- Ba3Ca3RhAu5 [No. 71]: ML-DFT-r2SCAN wavelength (dip in reflectance) 475 nm
- HfNiGaAl [No. 47]: ML-DFT-r2SCAN wavelength (dip in reflectance) 503 nm
- Hf2ZrPd9 [No. 123]: ML-DFT-r2SCAN wavelength (dip in reflectance) 527 nm
- Ca2Pd2Si [Immm]: ML-DFT-r2SCAN wavelength (dip in reflectance) 434 nm
- Li3MgSi4 [No. 76]: ML-DFT-r2SCAN wavelength (dip in reflectance) 532 nm
- Sc2Pd [No. 227]: ML-DFT-r2SCAN wavelength (dip in reflectance) 492 nm
- NdMg2Pd9 [No. 123]: ML-DFT-r2SCAN wavelength (dip in reflectance) 626 nm
- La2Zn2Sn [Cmmm]: ML-DFT-r2SCAN wavelength (dip in reflectance) 573 nm
- HfRuSi [P4/nmm]: ML-DFT-r2SCAN wavelength (dip in reflectance) 569 nm
- Ca3RhHf3Si2 [No. 189]: ML-DFT-r2SCAN wavelength (dip in reflectance) 464 nm
- Y6Sb2OSe3 [No. 12]: ML-r2SCAN+rVV10 wavelength (dip in reflectance) 582 nm
- SrTiZr2N4 [R3m]: ML-DFT-r2SCAN wavelength (dip in reflectance) 542 nm